Machine-learning estimates, not calculations

Q: What does ML-predicted HSE06 give for C substituting for B paired with an interstitial vanadium atom in c-BAs (remark: shallow levels aren't counted)?
A: The transition level below conduction band (0/-1) is 0.04 eV.

Q: What does ML-estimated HSE06 give for the Te_O–Zr_Hf center in monoclinic HfO2 (No. 14)?
A: The binding energy (positive if they attract) (Te_O(-2) + Zr_Hf(0) → Te_O–Zr_Hf(-2)) is 0.55 eV.

Q: What does ML-predicted HSE06 give for the Ga_Si–Ta_Si center in hafnon (HfSiO4) (remark: shallow levels aren't counted)?
A: The transition level above valence band (-1/-2) is 6.17 eV.

Task: estimate the estimated HSE06 result for the Na_Cd–S_Te center in zinc-blende CdTe.
Answer: binding energy (positive if they attract) (between neutral defects) 0.39 eV

Q: What does ML-estimated HSE06 give for the Ti_B–Li_i center in c-BN?
A: The binding energy (positive if they attract) (Ti_B(-1) + Li_i(0) → Ti_B–Li_i(-1)) is 2.16 eV.

Q: What does ML-estimated HSE06 give for Cl on As's site next to N on As's site in zinc-blende GaAs (F-43m) (remark: shallow levels aren't counted)?
A: The transition level above valence band (+1/0) is 0.91 eV.

Q: What does surrogate HSE06 give for C on In's site next to interstitial F in CuAu-I ordered InGaAs2 (P-4m2) (an ordered alloy) (remark: shallow levels aren't counted)?
A: The transition level above valence band (+1/0) is 0.05 eV.

Task: estimate the ML-r2SCAN result for Ta interstitial migration in 4H-SiC (charge state +5).
Answer: migration barrier 2.3 eV

Task: estimate the estimated HSE06 result for substitutional C paired with an interstitial vanadium atom in c-Si.
Answer: binding energy (positive if they attract) (C_Si(0) + vanadium_i(+1) → C_Si–vanadium_i(+1)) 0.08 eV

Q: What does estimated r2SCAN give for Sc interstitial migration in zinc-blende ZnS (charge state +1)?
A: The migration barrier is 1.17 eV.

Q: What does ML-HSE06 give for the As_C–Mn_i center in diamond (C)?
A: The binding energy (positive if they attract) (As_C(+1) + Mn_i(+1) → As_C–Mn_i(+2)) is -0.65 eV.

Task: estimate the ML-estimated HSE06 result for the C_Si–Re_Si center in sinoite (Si2N2O).
Answer: binding energy (positive if they attract) (C_Si(0) + Re_Si(-1) → C_Si–Re_Si(-1)) 0.96 eV

Task: estimate the estimated r2SCAN result for Br interstitial migration in rutile SnO2 (charge state -1).
Answer: migration barrier 0.39 eV

Q: What does ML-HSE06 give for the Ge_In–F_i center in ZB InP?
A: The binding energy (positive if they attract) (Ge_In(+1) + F_i(-1) → Ge_In–F_i(0)) is 0.45 eV.

Q: What does surrogate HSE06 give for the N_O–Zn_Y center in cubic Y2O3?
A: The binding energy (positive if they attract) (N_O(+2) + Zn_Y(-1) → N_O–Zn_Y(+1)) is 2.01 eV.

Task: estimate the ML-estimated HSE06 result for the Cl_O–N_i center in β-Ga2O3.
Answer: binding energy (positive if they attract) (Cl_O(+1) + N_i(+1) → Cl_O–N_i(+2)) -0.82 eV

Q: What does ML-r2SCAN give for diffusion of F-site As via F vacancies in orthorhombic YF3 (charge state +1)?
A: The migration barrier is 1.35 eV.

Task: estimate the ML-HSE06 result for the Va_Te–K_i center in zinc-blende ZnTe.
Answer: binding energy (positive if they attract) (v_Te(+2) + K_i(+1) → v_Te–K_i(+3)) -0.43 eV

Q: What does ML-HSE06 give for the As_Al–S_O center in α-Al2O3 (remark: shallow levels aren't counted)?
A: The transition level above valence band (0/-2) is 5.99 eV.

Q: What does ML-estimated HSE06 give for the As_O–Mg_Si center in α-quartz SiO2?
A: The binding energy (positive if they attract) (As_O(0) + Mg_Si(-2) → As_O–Mg_Si(-2)) is 0.75 eV.

Q: What does surrogate HSE06 give for the Ga_Hf–Co_i center in HfZrO4 (No. 7) (ordered arrangement of the alloy atoms)?
A: The binding energy (positive if they attract) (Ga_Hf(-1) + Co_i(+2) → Ga_Hf–Co_i(+1)) is 0.99 eV.

Q: What does estimated r2SCAN give for As migration by the interstitial mechanism in ZrO2 (P21/c) (monoclinic, charge +3)?
A: The migration barrier is 3.06 eV.

Q: What does ML-predicted HSE06 give for the Sn_Al–Li_i center in 2H-AlN?
A: The binding energy (positive if they attract) (Sn_Al(-1) + Li_i(+1) → Sn_Al–Li_i(0)) is 1.12 eV.

Q: What does ML-predicted HSE06 give for the Co_i–Ga_i center in α-GaN (remark: shallow levels aren't counted)?
A: The transition level above valence band (+4/+2) is 1.4 eV.

Q: What does surrogate HSE06 give for the P_Mo–Re_Mo center in 2H-MoS2 (No. 194)?
A: The binding energy (positive if they attract) (between neutral defects) is 1.1 eV.

Q: What does ML-estimated HSE06 give for the C_i–Li_i center in c-In2O3 (remark: shallow levels aren't counted)?
A: The transition level above valence band (+3/+1) is 2 eV.

Task: estimate the estimated HSE06 result for N on O's site next to interstitial Li in MgO (Fm-3m) (remark: shallow levels aren't counted).
Answer: transition level above valence band (+1/0) 1.84 eV

Q: What does ML-HSE06 give for the Ge_Ca–P_F center in CaF2 (No. 225) (remark: shallow levels aren't counted)?
A: The transition level above valence band (-2/-4) is 8.71 eV.

Q: What does ML-predicted HSE06 give for Na on Si's site next to Si on N's site in β-Si3N4 (P63/m) (remark: shallow levels aren't counted)?
A: The transition level above valence band (+3/+2) is 0.98 eV.

Task: estimate the ML-HSE06 result for Ga on Sb's site next to Y on Ga's site in zinc-blende GaSb (F-43m) (remark: shallow levels aren't counted).
Answer: transition level below conduction band (-1/-2) 0.41 eV

Q: What does surrogate HSE06 give for Li on Zn's site next to interstitial N in wurtzite ZnO (P63mc) (remark: shallow levels aren't counted)?
A: The transition level above valence band (+2/+1) is 0.08 eV.

Q: What does ML-estimated r2SCAN give for Ca interstitial migration in bulk 2H-WS2 (charge state +2)?
A: The migration barrier is 1.47 eV.